# A fitted model's guesses

[ML-r2SCAN+U] Ra3WO6 [P-1]: bulk modulus = 86 GPa
[ML-r2SCAN] ordered Ba2Ca3O13P3 [P-3]: bulk modulus = 80 GPa
[ML-r2SCAN] CoIn2Sr3 [Cmmm]: bulk modulus = 29.6 GPa
[ML-r2SCAN] Ga2HfN4Zn [I-42m]: bulk modulus = 175 GPa
[ML-PBEsol] HfNiH3 [Cmcm]: bulk modulus = 178 GPa
[ML-r2SCAN+U] CaMn2O4 [C2/m]: bulk modulus = 114 GPa
[ML-r2SCAN] Pd2Sb3Te [Pm]: bulk modulus = 87 GPa
[ML-r2SCAN+rVV10] CdCu2O2 [I41/amd]: bulk modulus = 104 GPa
[ML-r2SCAN+rVV10] AuInTe4Zn2 [Pc]: bulk modulus = 50.8 GPa
[ML-r2SCAN] O5Sc2Te [P21/c]: bulk modulus = 84 GPa
[ML-r2SCAN] CaMnRhP2 [I-4m2]: bulk modulus = 96 GPa
[ML-r2SCAN] Ag8As4Cs [I4/mmm]: bulk modulus = 56 GPa
[ML-r2SCAN] Tl2Si25C24H15I [P1]: bulk modulus = 51.2 GPa
[ML-r2SCAN] MgO6PbTe2 [Pnma]: bulk modulus = 56 GPa
[ML-r2SCAN] GaGe6Sc4Y6 [Pnma]: bulk modulus = 79 GPa
[ML-r2SCAN+D4] LiF [Cmcm]: bulk modulus = 72 GPa